ML-r2SCAN+rVV10 predicts that a film of Pb (111) on OsO2 (110) (remark: this method failed a lab check) has a work of separation of 1.54 J/m².

ML-r2SCAN+rVV10 predicts that a film of Al (111) on Si-ended La2SiO5 (010) (remark: this method failed a lab check) has a work of separation of 0.85 J/m².

ML-r2SCAN+rVV10 predicts that a film of Fe (110) on MoSi-ended Mo5Si3 (110) (remark: this method failed a lab check) has a work of separation of 4.52 J/m².

ML-r2SCAN+rVV10 gives a film of TiN (001) on MgCO3 (10−14) (remark: this method failed a lab check) a work of separation of 0.52 J/m².